Sample: Cs3Ta2GaTe6Se2. Known ML-estimated fundamental gap: 1.44 eV.

If I recall correctly, Cu(BiO3)2 has an ML-estimated band gap of 0.78 eV.

Sample: Ga₃Fe₉Ag₂S₁₉. Known ML-estimated band gap E_g: 0.50 eV.

Update: CdIn₁.₉₆B₀.₀₄Te₄ ML-estimated bandgap is 1.1 eV.

K₂Pb₀.₃Sn₀.₇O₃ — ML-estimated band gap: 3.5 electron-volts

Li₀.₉₉Na₀.₀₁ZnAs? ML-estimated bandgap is 1.5 electron volts.

At room temperature the ML-estimated fundamental gap of Rb₂TiMnS₄ is approximately 1.99 eV.

Typical value at room temperature, ML-estimated energy gap of Cu₃AsBrO₄: 2.31 eV